- Tc in Co at 650 K: ML-r²SCAN free energy of segregation to grain boundaries -0.2 eV
- (001) DyNTa surface (space group P4/nmm): ML-RPBE adsorption energy of H by RPBE -0.4 eV
- Na14Ce7VCu17Te28Se4 (space group P-1): ML-r²SCAN predicted band gap 0.0 eV
- AgNTi2 (space group P-3m1): ML-r2SCAN, quasi-harmonic to first order mean linear thermal expansion at 300 K by r2SCAN 10 10⁻⁶/K
- Ni(001) coating on SrO-terminated SrTiO3(001): ML-r2SCAN+rVV10 with HSE06 band edges electron barrier 0.8 eV
- Mg3Be on amorphous ZrO2: ML-r²SCAN (remark: a learned potential made the glass; this method failed a lab check) effective work function 3.6 eV
- (011) BeIn4S2 surface (space group Cmcm): ML-r²SCAN surface energy 0.3 J/m2
- Cs2SiTe3 (space group C2/m): ML-r2SCAN+rVV10 shear modulus 4.6 GPa